At the ML-GGA-PBEsol level, trigonal Al₂Sc₄C₅ (space group P3̄m1, No. 164) shows a modulus of elasticity in shear of 91 GPa.
According to an ML model of a dielectric-dependent hybrid with spin–orbit coupling, the SrSnO₃/CaTiO₃ interface, strained to YSc₀.₂₅In₀.₇₅O₃ (001) (remark: this method failed a lab check) has a CBM of CaTiO₃ relative to SrSnO₃ of 0.1 eV.
According to ML-r2SCAN+rVV10, amorphous Sb₂₉Ge₁₉Te₃₄Se₁₈ (remark: a learned potential made the glass) has a modulus of elasticity of 23 GPa.
At the ML-r2SCAN with HSE06 band edges level, an oxygen self-interstitial in orthorhombic SBN50 (space group Ima2, No. 46) (remark: further charges may be stable) shows a (+/0) charge transition level above the VBM of 1.4 eV.
At the ML-r²SCAN level, trigonal Ba₂Sb₃Ti₂Nb₂O₁₅ (space group P3̄c1, No. 165) shows a modulus of elasticity in shear of 34 GPa.
At the ML-HSE06 with spin–orbit coupling level, the In₀.₀₆₂₅Al₀.₉₃₇₅P/Al₀.₇₅Ga₀.₂₅As interface, strained to GaAs (001) (remark: this method failed a lab check) shows a VBM of In₀.₀₆₂₅Al₀.₉₃₇₅P relative to Al₀.₇₅Ga₀.₂₅As of -0.5 eV.
At the ML-r2SCAN+rVV10 level, triclinic Ge₂₀H₁₁ClAs₂O₃ (space group P1̄, No. 2) shows a hole mass of 1.0 m_e.
At the ML-HSE06 with spin–orbit coupling level, the InAs/In₀.₁₈₇₅Al₀.₈₁₂₅As₀.₈₁₂₅Sb₀.₁₈₇₅ interface, strained to In₀.₇₅Ga₀.₂₅As (110) (remark: this method failed a lab check) shows a VBM of InAs relative to In₀.₁₈₇₅Al₀.₈₁₂₅As₀.₈₁₂₅Sb₀.₁₈₇₅ of 0.2 eV.
According to ML-r²SCAN, Ba2YBiO6 (space group C2/m) (at 300 K) has a lattice thermal conductivity κl in the absence of isotopic disorder of 1.7 W/mK.
According to ML-r2SCAN+rVV10 on a learned potential's paths, copper vacancy (V(Cu)) diffusion in cubic Li₂CuSb (space group F4̄3m, No. 216) (ion charge: 3, path: the easiest) has a diffusion energy barrier of 0.9 eV.
According to ML-r²SCAN, GaN(101̄0) covered by RhGa has an interfacial energy of 1.7 J m-2.
At the ML model of a dielectric-dependent hybrid with spin–orbit coupling level, the β-Al₀.₂₅In₀.₅Ga₁.₂₅O₃/β-Al₀.₅In₀.₅GaO₃ interface, strained to β-Al₀.₅In₀.₅GaO₃ (010) (remark: this method failed a lab check) shows a CBM of β-Al₀.₅In₀.₅GaO₃ relative to β-Al₀.₂₅In₀.₅Ga₁.₂₅O₃ of 0.2 eV.
According to ML-GGA-PBEsol, hexagonal HfTaCP (space group P6₃mc, No. 186) has an intrinsic resistivity at 300 K of 17 micro-ohm cm.
According to ML-r²SCAN, amorphous 75SiO₂-13.1Y₂O₃-11.9Al₂O₃ (mol%) (remark: a learned potential made the glass) has a static relative permittivity of 7.1.
At the ML-r²SCAN level, a-Al-B-O-N (cation ratio Al:B = 66:34, N/(N+O) = 0.2) (remark: a learned potential made the glass) shows a static relative permittivity of 7.4.
According to an ML model of the study of adsorption in HSE06 (starting from r2SCAN+rVV10's structures), the tetragonal Mn₂MgSnTe₄(001) surface (space group I4̄2m, No. 121) has an adsorption energy E_ads of H at the HSE06 level of 0.7 eV.
At the ML-r2SCAN with hybrid band edges level, a-Tm₀.₉Ba₀.₁O₁.₄₅ in contact with InGaAs₂ (remark: a learned potential made the glass; this method failed a lab check; 4f levels left out) shows a CBM of Tm₀.₉Ba₀.₁O₁.₄₅ relative to InGaAs₂ of 2.6 eV.
At the ML-r²SCAN level, a single Na ↔ C site swap in tetragonal NaCuC₂ (space group P4/mmm, No. 123) (charge: 0) shows a formation energy of a pair of neighbouring anti-site defects of 4.2 eV.
According to ML-HSE06 with spin–orbit coupling, the Cd₀.₁₂₅Zn₀.₈₇₅O/In₀.₁₈₇₅Al₀.₈₁₂₅N interface, strained to GaN (101̄0) (remark: this method failed a lab check) has a VBM of Cd₀.₁₂₅Zn₀.₈₇₅O relative to In₀.₁₈₇₅Al₀.₈₁₂₅N of 0.4 eV.
According to ML-r²SCAN, tetragonal PFe₂B₂C (space group P4₂/nnm, No. 134) has a Drude plasma frequency of 2.4 eV.
According to ML-r2SCAN+rVV10, the rhombohedral MgCdTeSe(112̄0) surface (space group R3m, No. 160) has a surface energy per unit area of 0.4 J m-2.
According to ML-r²SCAN, the rhombohedral Li₄Ta₃SbO₁₂(101̄7) surface (space group R3, No. 146) has a surface energy per unit area of 1.4 J m-2.
At the ML-r2SCAN+rVV10 level, a ZrPtGe(100)/AlInN₂(110) [wurtzite (10-10)] junction (remark: this method failed a lab check) shows a work per unit area to separate the interface into two free surfaces of 3.3 J m-2.
According to ML-r2SCAN with HSE06 band edges, Pt7Cu on CdTe(110) (remark: this method failed a lab check) has an electron Schottky barrier of 0.1 eV.